Estimated by a model fitted to DFT

| crystal | symmetry | system | method | remark | result |
|---|---|---|---|---|---|
| zinc-blende SiC | - | Bi-Cl pair (Bi(C)–Cl(C)) | estimated HSE06 hybrid DFT | shallow levels aren't counted | (+4/+3) defect level above the top of the valence band 0.88 eV |
| monoclinic HfO2 | - | Be-Mg pair (Be(Hf)–Mg(Hf)) | ML-estimated HSE06 hybrid DFT | shallow levels aren't counted | (0/-1) defect level above the top of the valence band 1.44 eV |
| zinc-blende ZnS | F-43m | Hf on Zn's site next to S on Zn's site | estimated HSE06 hybrid DFT | shallow levels aren't counted | (+1/0) defect level above the top of the valence band 1.64 eV |
| alpha-SnO | - | N-Sr pair (N(O)–Sr(Sn)) | surrogate HSE06 hybrid DFT | shallow levels aren't counted | (0/-1) defect level above the top of the valence band 0.32 eV |
| Si | - | Cd-Pt pair (Cd(Si)–Pt(Si)) | ML-HSE06 hybrid DFT | shallow levels aren't counted | (0/-1) defect level above the top of the valence band 0.87 eV |
| fluorite CaF2 | - | C-P pair (C(F)–P(Ca)) | ML-estimated HSE06 hybrid DFT | shallow levels aren't counted | (0/-1) defect level above the top of the valence band 6.25 eV |
| zircon (ZrSiO4) | - | Lu-N pair (Lu(Zr)–N(O)) | ML-estimated HSE06 hybrid DFT | shallow levels aren't counted | (-1/-2) defect level above the top of the valence band 3.05 eV |
| cubic Y2O3 | Ia-3 | Ga-O pair (Ga(Y)–O(i)) | surrogate HSE06 hybrid DFT | shallow levels aren't counted | (+2/+1) defect level above the top of the valence band 0.85 eV |